ML-r2SCAN predicts that Li2TiMnCo2Ge2 (#122) has a rigidity modulus of 80 GPa.
ML-HSE06 predicts that an As-on-O substitution (As(O)) in NiO2 (#164) (remark: further charges may be stable) has a (1+/0) thermodynamic transition level above the valence band edge of 1.4 eV.
ML-r2SCAN predicts that Co2OClF (Cmme) has an electron band mass of 7 m₀.
ML-r2SCAN predicts that the (131) surface of Pb2BaF6 (Cmce) has an IP of 6.8 eV.
ML-r2SCAN+rVV10 with HSE06 band edges gives rhombohedral RbLuO2(0001) with a cubic Ba2MgWO6(111) overlayer a valence band offset ΔEv (positive if lower in RbLuO2) of -1.2 eV.
ML-r2SCAN predicts that a single Ag ↔ In site swap in AgInO2 (#166) (charge: 0) has a formation energy of a close antisite pair of 4.0 eV.
ML-r2SCAN+rVV10 predicts that the (001) surface of TlCuSc2SeO3 (P2/m) has an IP of 3.8 eV.
ML-r2SCAN+rVV10 with HSE06 band edges gives an Al-on-Mg substitution (Al(Mg)) in MgHgCd2Se4 (#121) (remark: further charges may be stable) a (1+/0) thermodynamic transition level above the valence band edge of 1.6 eV.
ML-r2SCAN+D3 gives Ga–As–Se–S glass (7 at.% Ga, 27 at.% As, 39 at.% Se and 27 at.% S) (remark: a learned potential made the glass) a per-atom formation energy of -0.1 eV per atom.
ML-HSE06 predicts that Sr3CdTi4O12 (Im-3m) (remark: without LO-TO splitting) has a highest phonon wavenumber at q = 0 (without LO–TO splitting) of 812 cm⁻¹.
ML-HSE06 gives Si-Al-Y-O-N glass (cation ratio Si:Al:Y = 48:43:9, N/(N+O) = 0.27) (remark: a learned potential made the glass) an estimated gap with tail states of 4.5 eV.
ML-r2SCAN+rVV10 gives amorphous Si65Ba35 oxynitride with 67% N (remark: a learned potential made the glass) a Young's modulus of 89 GPa.
ML-r2SCAN with HSE06 band edges gives a film of La3Sn7 on H-terminated diamond(111) (remark: this method failed a lab check) a ΦBn of 4.2 eV.
ML-r2SCAN, from the Fermi surface predicts that NiRu2Al3 (#51) has an average Drude plasma frequency of 4.7 eV.
ML-r2SCAN predicts that Bi12MnTa3O28 (#1) has an ε∞ of 6.8.
ML-HSE06 gives Au vacancy in AuInS2 (I-42d) (remark: further charges may be stable) a (0/1-) thermodynamic transition level above the valence band edge of 0.1 eV.